Formula	Theory	Remark	Effective metal work function [eV]
crystalline Mo3Zr on amorphous Al2O3	ML-r2SCAN	a learned potential made the glass; this method failed a lab check	3.95